At the ML-DFT-HSE06 level, MnGa2O5 [Cc] shows a predicted bandgap energy of 3.17 eV.
According to ML-r2SCAN+rVV10, Mg₄Nb₂O₉(0001) deposited on AlInP₂(100) [zincblende (110)] (remark: this method failed a lab check) has a separation work of 0.71 J/m².
At the ML-r2SCAN+rVV10 level, a two-layer CdIn₂Se₄ slab (remark: this method failed a lab check) shows an interfacial work of separation of 0.307 J/m².
According to ML-DFT-r2SCAN, Ni₂In₃ on top of InGaAs₂(001) has an interfacial energy σ of 0.86 J/m².
At the ML-r2SCAN with HSE06's shift level, glassy silicon boron barium oxide (B/(Si+B+Ba) = 0.3, Ba/(Si+B+Ba) = 0.22) (remark: a learned potential made the glass; this method failed a lab check) shows a predicted Tauc band gap of 6.57 eV.
At the ML-DFT-r2SCAN level, H in Al at 500 K shows a free energy of solute segregation to grain boundaries of -0.20 eV.
At the ML-r2SCAN+rVV10 level, a single Mn ↔ S site swap in MnTbCsS₃ [Cmcm, no. 63] (charge: 0) shows a close anti-site pair energy of 6.32 eV.
At the ML-r2SCAN with hybrid band edges level, amorphous Sm0.7Hf0.3O1.65 on GaN (remark: a learned potential made the glass; this method failed a lab check; 4f levels left out) shows a conduction band discontinuity (insulator relative to the semiconductor) of 1.50 eV.